Neural-network predictions for real and hypothetical materials (not simulated directly).

## Ba2Nb7O6N4 in I4/mmm
ML-r2SCAN results
bulk modulus K: 182 GPa

## VSrPt2 in Pmmn
ML-r²SCAN, from the Fermi surface results
mean intraband plasma frequency: 2.91 eV

## Mg2CuTa2O8 in C2/c
ML-r²SCAN, with HSE06's ε∞ results
ε(0): 14.8

## YSbO4 in I4_1/amd, antimony vacancy (V_Sb)
ML-r²SCAN with HSE06 band edges results
remark: further charges may be stable
ε(0/1−) − E_v: 2.73 eV

## Cr18Si5O33(CH3)5(LaO3) in P3
ML-r²SCAN+U+rVV10 results
shear modulus: 24.5 GPa

## KCu2SiSe4 in I-42m
ML-HSE06 results
estimated bandgap: 0.00 eV

## Ti6VRh5 in Cmmm
ML-r2SCAN results
bulk modulus K: 195 GPa

## β-NH4CH2O2N
ML-HSE06 results
high-frequency relative permittivity: 2.32

## Ba10Cu5O17 in P-1
ML-HSE06 results
hole effective mass m_h*: 4.1 m_0

## In0.5Ga0.5As0.4375Sb0.5625/AlxGa1−xSb (x = 0.3125) interface on a (001) CdTe substrate
ML-HSE06 + spin-orbit coupling results
remark: this method failed a lab check
conduction band lineup (Al0.3125Ga0.6875Sb measured from In0.5Ga0.5As0.4375Sb0.5625): 0.65 eV

## CaHfSiO5 in C2/c, (110) surface plane, from the bulk band edges
ML-HSE06 results
VBM depth below vacuum: 8.02 eV

## NaFeMo9P12O44 in P1
ML-r²SCAN+U results
estimated bandgap: 1.56 eV

## stillwellite-type strontium borophosphate
ML-r2SCAN results
CBM effective mass: 0.51 m_0

## amorphous Ti73La14Ge13 oxide
ML-r²SCAN+rVV10 results
remark: a learned potential made the glass
Young's modulus of elasticity: 108 GPa

## ordered In0.5Al0.5Sb in P-4m2, titanium incorporated on the aluminum sublattice (Ti_Al)
ML-HSE06 results
remark: further charges may be stable
ε(1+/0) − E_v: 0.01 eV

## Fm-3m Ag(111) on I4/m Ti4O5(100)
ML-r²SCAN+rVV10 results
remark: this method failed a lab check
work of separation W_sep: 1.73 J m-2